According to ML-r2SCAN+rVV10 with HSE06 band edges, Ce at the Y position in orthorhombic yttrium(III) selenide (Fddd) (remark: further charges may be stable) has a trap level Et − Ev (0/+1) of 0.9 eV.

According to an ML model of a learned potential, a-Se-Si-Ge (23 at.% Si and 16 at.% Ge, balance Se) has a mass density (ρ) of 3.6 g cm⁻³.

According to ML-r²SCAN, AuHfN (I4/mmm) has an elastic shear modulus of 56 GPa.

At the ML-r2SCAN+rVV10 level, monoclinic NaH8BC4O4 (C2/c) shows an effective hole mass of 7 m₀.

According to ML-r2SCAN+rVV10, monoclinic LaNpI5 (P2_1/m) has a formation energy of -1.5 eV per atom.

At the ML-r²SCAN level, amorphous silicon tantalum oxide (Si0.67Ta0.33O2.165) (remark: a learned potential made the glass) shows a formation energy E_f of -2.9 eV per atom.

According to ML-r²SCAN, Sr3Mo on amorphous ZrO2 (remark: a learned potential made the glass; this method failed a lab check) has an effective metal work function of 3.6 eV.

At the ML-r2SCAN+rVV10 level, a-SiCaON (29.5 at.% Si, 6.5 at.% Ca, 60.8 at.% O and 3.2 at.% N) (remark: a learned potential made the glass) shows a ΔEf of -2.9 eV per atom.

According to ML-r2SCAN+rVV10, the Ir(111)–LiYF4(112) interface (remark: this method failed a lab check) has a work of interfacial separation per unit area of 0.5 J/m².

According to ML-PBEsol + spin-orbit coupling, orthorhombic Cu3Au3Zn2 (Immm) has a ρ(300 K) of 6 μΩ cm.

At the ML-r2SCAN+rVV10 level, monoclinic ordered Hg0.5Cd0.5Te (Cm) shows an elastic shear modulus of 13 GPa.

According to ML-r²SCAN, MnVS2 (P63/mmc) has an electron effective mass of 1.5 m₀.